# Output of a DFT surrogate

With ML-r2SCAN on a learned potential's paths, we obtain for As_i diffusion in Al2SbAs in P-4m2, no. 115 (path: the easiest) a diffusion barrier of 0.85 eV. With ML-HSE06 on a learned potential's paths, we obtain for migration of the gallium vacancy in Sc2GaN3 in P63mc, no. 186 (ion charge: 3, path: the easiest) a diffusion barrier of 2.05 eV. With ML-r2SCAN on a learned potential's paths, we obtain for migration of the lanthanum vacancy in La in Fm-3m, no. 225 (path: the easiest) a diffusion barrier of 0.35 eV. Calculations on Pd_i diffusion in PdGe14Si17 in Pm, no. 6 (path: the easiest) with ML-r2SCAN on a learned potential's paths yield a diffusion barrier of 0.59 eV. Calculations on migration of the cesium vacancy in Cs3PS4 in Pmn21, no. 31 (ion charge: 1, path: the easiest) with ML-HSE06 on a learned potential's paths yield a diffusion barrier of 0.31 eV. Calculations on S migration by the interstitial mechanism in ZrS in P-6m2 (path: the easiest) with ML-r2SCAN on a learned potential's paths yield a diffusion barrier of 2.34 eV. Calculations on Rb_i diffusion in RbThTe2F in P21/m, no. 11 (ion charge: 1, path: the easiest) with ML-HSE06 on a learned potential's paths yield a diffusion barrier of 0.21 eV. With ML-r2SCAN on a learned potential's paths, we obtain for Sr migration by the vacancy mechanism in SrTiO3 in P4mm (charge: 2, path: the easiest) a diffusion barrier of 4.05 eV. With ML-r2SCAN+rVV10 on a learned potential's paths, we obtain for Ca_i diffusion in Ca5Sb3F in I4/mcm, no. 140 (ion charge: 2, path: the easiest) a diffusion barrier of 0.28 eV. Calculations on migration of the selenium vacancy in Mn2Ti3Se8 in C2/m, no. 12 (ion charge: -2, path: the easiest) with ML-r2SCAN+rVV10 on a learned potential's paths yield a diffusion barrier of 0.98 eV. Calculations on migration of the yttrium vacancy in YTe3 in Cmcm, no. 63 (path: the easiest) with ML-r2SCAN+rVV10 on a learned potential's paths yield a diffusion barrier of 1.87 eV. Calculations on migration of the calcium vacancy in Ca2MnN3 in C2/c, no. 15 (ion charge: 3, path: the easiest) with ML-HSE06 on a learned potential's paths yield a diffusion barrier of 1.15 eV. With ML-r2SCAN on a learned potential's paths, we obtain for O migration by the vacancy mechanism in Ba2RuNbO6 in I41/amd (path: the easiest) a diffusion barrier of 1.73 eV. With ML-HSE06 on a learned potential's paths, we obtain for Ba migration by the vacancy mechanism in BaSb4Te7 in P-3m1 (charge: 2, path: the easiest) a diffusion barrier of 1.55 eV. With ML-HSE06 on a learned potential's paths, we obtain for Li migration by the vacancy mechanism in KLiS in P4/nmm (charge: 1, path: the easiest) a diffusion barrier of 0.65 eV. With ML-r2SCAN on a learned potential's paths, we obtain for migration of the titanium vacancy in Ti3Mn7Ge4B2Pt in P-3m1, no. 164 (path: the easiest) a diffusion barrier of 2.12 eV. Calculations on migration of the aluminum vacancy in Ta3AlO2 in P63/mmc, no. 194 (path: the easiest) with ML-r2SCAN on a learned potential's paths yield a diffusion barrier of 1.05 eV. Calculations on migration of the silicon vacancy in TaSi2 in P6222, no. 180 (path: the easiest) with ML-r2SCAN on a learned potential's paths yield a diffusion barrier of 0.46 eV. With ML-HSE06 on a learned potential's paths, we obtain for H_i diffusion in Dy(HCl)(BCl4)2Cl in P21/m, no. 11 (ion charge: 1, path: the easiest) a diffusion barrier of 0.48 eV. With ML-HSE06 on a learned potential's paths, we obtain for Co_i diffusion in Co2CuPtS4 in C2221, no. 20 (ion charge: 2, path: the easiest) a diffusion barrier of 0.70 eV. With ML-HSE06 on a learned potential's paths, we obtain for migration of the barium vacancy in Ba2SnSiAs4 in C2/c, no. 15 (ion charge: 3, path: the easiest) a diffusion barrier of 0.88 eV. With ML-r2SCAN on a learned potential's paths, we obtain for migration of the copper vacancy in Cu4MgP10 in R3m, no. 160 (ion charge: 1, path: the easiest) a diffusion barrier of 1.03 eV. With ML-r2SCAN on a learned potential's paths, we obtain for migration of the lithium vacancy in Li2Cu(NO3)4 in P21/c, no. 14 (ion charge: 1, path: the easiest) a diffusion barrier of 0.63 eV. Calculations on Tm migration by the vacancy mechanism in K3TmBi3AsPt4 in Cmce (path: the easiest) with ML-r2SCAN on a learned potential's paths yield a diffusion barrier of 2.40 eV.